{"compound": "Mo2ErAgO8", "space_group": "I-4, tetragonal", "method": "ML-r2SCANh, of the electrons alone, at long wavelengths", "birefringence": 0.08}
{"compound": "CrCaNaF6", "space_group": "P21/c, monoclinic", "method": "ML-r2SCAN+U and HSE06", "birefringence": 0.01}
{"compound": "TlLa2NpO8", "space_group": "P2/m", "method": "ML-PBEsol+U", "birefringence": 0.35}
{"compound": "CrZn2CaN4", "space_group": "Pmn21, orthorhombic", "method": "ML-DFT (r2SCAN)", "birefringence": 0.18}
{"compound": "Ca3Si2P4", "space_group": "P21/c, monoclinic", "method": "ML-DFT (r2SCAN)", "birefringence": 0.15}
{"compound": "BaMg2Al2O6", "space_group": "P63/m, hexagonal", "method": "ML-DFT (r2SCAN)", "birefringence": 0.02}
{"compound": "UAg2Sr2S5", "space_group": "C2/m, monoclinic", "method": "ML-r2SCAN and HSE06", "birefringence": 0.18}
{"compound": "K11NaTi4O16", "space_group": "I-42m", "method": "ML-hybrid DFT (HSE06)", "birefringence": 0.01}
{"compound": "CsNa2(OH)3", "space_group": "P21/m", "method": "ML-DFT (r2SCAN)", "birefringence": 0.02}
{"compound": "Ga7Zn7Y7Fr2Te8S21", "space_group": "I-4, tetragonal", "method": "ML-hybrid DFT (HSE06)", "birefringence": 0.04}
{"compound": "BaVCd3AsH2O10", "space_group": "C2/m", "method": "ML-hybrid DFT (HSE06)", "birefringence": 0.04}
{"compound": "Sn2Se3S", "space_group": "Pm, monoclinic", "method": "ML-r2SCAN and r2SCAN+rVV10", "birefringence": 0.53}
{"compound": "GaSiMoO6", "space_group": "P42nm, tetragonal", "method": "ML-hybrid DFT (HSE06)", "birefringence": 0.11}
{"compound": "ScAgTe2", "space_group": "P-3m1, trigonal", "method": "ML-r2SCAN and r2SCAN+rVV10", "birefringence": 0.09}
{"compound": "Ga2Se2Te", "space_group": "I41md, tetragonal", "method": "ML-r2SCAN and r2SCAN+rVV10", "birefringence": 0.06}
{"compound": "NbBiBa2O6", "space_group": "P-1, triclinic", "method": "ML-r2SCAN, of the electrons alone, at long wavelengths", "birefringence": 0.02}
{"compound": "Na2CdGeS4", "space_group": "Pmn21", "method": "ML-r2SCAN, of the electrons alone, at long wavelengths", "birefringence": 0.12}
{"compound": "W2Cr2Ba2O11", "space_group": "P-1, triclinic", "method": "ML-DFT (r2SCAN)", "birefringence": 0.18}
{"compound": "Mg2FeSiO5", "space_group": "Ima2", "method": "ML-HSE06, on the structure from r2SCAN+U, of the electrons alone, at long wavelengths", "birefringence": 0.02}
{"compound": "V2Ba2O7", "space_group": "Cmc21, orthorhombic", "method": "ML-hybrid DFT (HSE06)", "birefringence": 0.17}
{"compound": "Al3Ge4BiTe6Se", "space_group": "Imm2, orthorhombic", "method": "ML-HSEsol, of the electrons alone, at long wavelengths", "birefringence": 0.43}
{"compound": "CoSc3O6", "space_group": "R3", "method": "ML-hybrid DFT (HSE06)", "birefringence": 0.02}
{"compound": "CdIn4P4S", "space_group": "R3m", "method": "ML-DFT (r2SCAN)", "birefringence": 0.03}
{"compound": "Cs2Hg2(SO3)Cl4", "space_group": "P21/m", "method": "ML-hybrid DFT (HSE06)", "birefringence": 0.14}